Estimates for ideal, clean interfaces

Task: estimate the estimated r2SCAN+rVV10 result for cubic Au(111) deposited on orthorhombic Ru₅Si₃(010).
Answer: work of separation per unit area 3 J/m²

Q: What does estimated r2SCAN+rVV10 give for cubic ThTe(111) deposited on hexagonal La(0001)?
A: The work of separation per unit area is 1.8 J/m².

Task: estimate the estimated r2SCAN+rVV10 result for I41/amd WB(001) on Pm-3m NdHg(100).
Answer: work of separation per unit area 3.2 J/m²

Task: estimate the estimated r2SCAN+rVV10 result for hexagonal YSi₂(10-10) deposited on cubic Pd(111).
Answer: work of separation per unit area 3.9 J/m²

Q: What does estimated r2SCAN+rVV10 give for cubic SrTe(100) deposited on tetragonal SrWO₄(001)?
A: The work of separation per unit area is 0.5 J/m².

Task: estimate the estimated r2SCAN+rVV10 result for P63/mmc AuSn(10-10) on P42/mnm CrO2(100).
Answer: work of separation per unit area 1.2 J/m²

Task: estimate the estimated r2SCAN+rVV10 result for monoclinic Nb₂Se₃(10-1) deposited on cubic Ti₃InN(110).
Answer: work of separation per unit area 2.4 J/m²

Task: estimate the estimated r2SCAN+rVV10 result for cubic Al(110) deposited on cubic CoCr₂O₄(100) (remark: this method failed a lab check: work of separation).
Answer: work of separation per unit area 2.7 J/m²

Task: estimate the estimated r2SCAN+rVV10 result for cubic FeSi(100) deposited on tetragonal CdZnTe₂(100) [zincblende (110)].
Answer: work of separation per unit area 1.2 J/m²

Q: What does estimated r2SCAN+rVV10 give for cubic GeTe(100) deposited on tetragonal AgGaS₂(101)?
A: The work of separation per unit area is 0.6 J/m².

Task: estimate the estimated r2SCAN+rVV10 result for Pm-3m LaPd3(110) on I-42m V3S(101).
Answer: work of separation per unit area 3.3 J/m²

Task: estimate the estimated r2SCAN+rVV10 result for cubic ScSb(100) deposited on tetragonal TaNi₂(001).
Answer: work of separation per unit area 2.6 J/m²